Machine-learning estimates (not first-principles results).

Task: estimate the ML-r2SCAN result for the Fe3Cu (111) surface (Pm-3m).
Answer: adsorption energy of CH3 by r2SCAN 0.3 eV